Machine-learning estimates, not calculations

Q: What does ML-predicted r2SCAN+rVV10 give for cubic ZnSe(100) deposited on P-AuBr(001)?
A: The interface separation energy is 0.3 J m-2.

Task: estimate the ML-predicted r2SCAN+rVV10 result for CsCl-type VTc(110) deposited on hexagonal LiO(0001) (remark: this method failed a lab check: work of separation).
Answer: interface separation energy 0.88 J m-2

Task: estimate the ML-predicted r2SCAN+rVV10 result for Zn(0001) on GeO2(101) (rutile structure) (remark: this method failed a lab check: a work of adhesion's change between two substrates).
Answer: work of interfacial separation per unit area 1.03 J m-2

Task: estimate the ML-predicted r2SCAN+rVV10 result for Zr(0001) on LaB6(111) (calcium hexaboride structure) (remark: this method has passed no lab check, and failed one on pairs that react).
Answer: work of interfacial separation per unit area 3.04 J m-2

Task: estimate the ML-predicted r2SCAN+rVV10 result for cubic LaPb3(110) deposited on cubic LaSn3(110).
Answer: interface separation energy 1.73 J m-2

Task: estimate the ML-predicted r2SCAN+rVV10 result for P63/mmc Cd(10-10) on C2/c BiVO4(110) (remark: this method failed a lab check: work of separation).
Answer: interface separation energy 0.62 J m-2

Task: estimate the ML-predicted r2SCAN+rVV10 result for tetragonal Zr3Te(100) deposited on cubic MgAl2O4(100) (remark: this method failed a lab check: work of separation).
Answer: interface separation energy 2.59 J m-2

Task: estimate the ML-predicted r2SCAN+rVV10 result for tetragonal NbAs(001) deposited on cubic LiCl(100) (remark: this method failed a lab check: work of separation).
Answer: interface separation energy 1.01 J m-2

Task: estimate the ML-predicted r2SCAN+rVV10 result for Os(0001)/NbC(110) (rock salt type) (remark: this method has passed no lab check, and failed one on pairs that react).
Answer: work of interfacial separation per unit area 5.02 J m-2

Q: What does ML-predicted r2SCAN+rVV10 give for cubic TiIr3(111) deposited on cubic ScPt3(111)?
A: The interface separation energy is 5.27 J m-2.

Task: estimate the ML-predicted r2SCAN+rVV10 result for tetragonal MgF2(110) deposited on monoclinic SrBi2O4(100).
Answer: interface separation energy 0.34 J m-2

Task: estimate the ML-predicted r2SCAN+rVV10 result for orthorhombic Zr2Se(100) deposited on tetragonal SrWO4(112) (remark: this method failed a lab check: work of separation).
Answer: interface separation energy 0.89 J m-2